Neural-network predictions for possibly hypothetical materials:

Within ML-r²SCAN, BaPr₂CuO₅ (P4/mbm) is found to have an electronic part of the relative permittivity (εel) of 5.0. Within ML-r²SCAN+rVV10, a film of MAX-phase Ti₂AlN(0001) on trigonal CuScS₂(112̄0) (remark: this method failed a lab check) is found to have an interface separation energy of 2.8 J/m2. Within ML-r²SCAN, crystalline MoSiC₂ on top of a-HfO₂ (remark: a learned potential made the glass; this method failed a lab check) is found to have an effective gate work function φm,eff of 4.3 eV. Cmcm YSi(111) on I4/mmm K2UO4(001) was studied in ML-r²SCAN+rVV10 with HSE06 band edges (remark: this method failed a lab check), where its ΦBn equals 0.6 eV.